crystal  symmetry  functional  total (electronic + ionic) dielectric constant
Ca4Nb2O9  P21/c  ML-r²SCAN  33.3
monoclinic BaSc₂Zn₂Ge₂O₁₀  P2, #3  ML-r²SCAN  12.5
triclinic Ti₅SnP₄O₂₀  P1̄, #2  ML-r2SCAN+U and HSE06  19.6
trigonal Tl₂Si₂O₇  P3̄m1, #164  ML-r²SCAN  12.6
orthorhombic Mn₂FeO₃  Ibam, #72  ML-HSE  10.6
MgSn(BO3)2  R-3  ML-r²SCAN  8.1
monoclinic NaBiTeS  P2/m, #10  ML-r2SCAN and r2SCAN+rVV10  54.7
tetragonal Te₄Ir₅Sb₅  I4̄, #82  ML-r²SCAN  26.0
hexagonal RbPbIO₆  P6₃22, #182  ML-r2SCAN+U and HSE06  7.4
Rb3NaSnSbP  P21/c  ML-r²SCAN  11.6
NiI3  C2  ML-r2SCANh  10.5
GeSCl2  Pnna  ML-r2SCAN and HSE06  4.50
trigonal BaSr₃Sb₂As₆O₂₄  P3̄1m, #162  ML-r2SCANh  9.9
rhombohedral InGeAsSe  R3m, #160  ML-r2SCAN and r2SCAN+rVV10  11.8
triclinic AlO₂  P1̄, #2  ML-r2SCAN and r2SCAN+rVV10  6.7
Ca6ScCr3SbO18  P1  ML-r2SCAN+U and HSE06  18.5
rhombohedral Co₂ScSnO₆  R3, #146  ML-r2SCANh  12.9
orthorhombic MgMnHfSe₄  Imma, #74  ML-r2SCANh  20.7
LiBaB9O15  Pnma  ML-r²SCAN  5.52
triclinic Rb₄PtSi₂O₇  P1̄, #2  ML-r²SCAN  6.7
monoclinic Rb₃SmP₂Se₈  P2₁, #4  ML-r2SCAN and r2SCAN+rVV10  8.3
Rb2MnV2O7  P-421m  ML-r2SCAN+U and HSE06  6.9
monoclinic CaLaCrSnO₆  Pc, #7  ML-r2SCAN+U and HSE06  17.9
orthorhombic Sc₉In₃O₁₆  Pnna, #52  ML-r²SCAN  26.3
monoclinic HgZn₂O₃  P2₁, #4  ML-r²SCAN  12.0
tetragonal NaCdAs  P4mm, #99  ML-r2SCAN and r2SCAN+rVV10  20.5
Ba3MgSn4P8  P-4m2  ML-r²SCAN  17.4
rhombohedral NaBa₇Fe₂Ti₃Sb₃O₂₄  R3m, #160  ML-PBEsol+U  46.0
rhombohedral Ba₁₂Ni₁₁O₃₃  R32, #155  ML-r2SCAN+U and HSE06  16.9
orthorhombic FeHfO₃  Pnma, #62  ML-r2SCAN+U and HSE06  26.1
orthorhombic Mg₂S(CN₂)  Pccn, #56  ML-r²SCAN  7.7
Li2Cu2(P2O7)F2  P-1  ML-PBEsol+U  7.3